Estimated by a model fitted to DFT

* TiC (100) (Fm-3m)/TiW (100) (Fd-3m) [bcc (100)] stack: ML-predicted r2SCAN+rVV10 work of separation 4.95 J/m²
* Rh(001) on VC(001) (rock salt structure): ML-predicted r2SCAN+rVV10 (remark: this method has passed no lab check, and failed one on pairs that react) work of separation 3.84 J/m²
* Lu (10-11) (P6_3/mmc)/TaAs (103) (I4_1md) stack: ML-predicted r2SCAN+rVV10 work of separation 3.08 J/m²
* Ti (10-11) (P6_3/mmc)/Ni2In3 (10-10) (P-3m1) stack: ML-predicted r2SCAN+rVV10 work of separation 3.87 J/m²